# A fitted model's guesses for real and hypothetical materials

Al$_3$Sc(111)/rutile-structured SiO$_2$(110) interface | ML-r2SCAN+rVV10 with HSE06 band edges | electron barrier 3.18 eV
strontium copper neptunium sulfide (Sr$_2$Cu$_2$NpS$_5$) (C2/m) | ML-r2SCAN+rVV10 (remark: without LO-TO splitting) | highest zone-center phonon frequency 332 cm⁻¹
cesium barium iodide (CsBaI$_3$) (Pnma) | ML-r2SCAN+rVV10 | bulk modulus 13.6 GPa
cadmium beryllium sulfide (CdBeS$_2$) (Pna2$_1$), S-on-Cd antisite (SCd) | ML-HSE06 (remark: further charges may be stable) | transition level above valence band (0/-1) 1.86 eV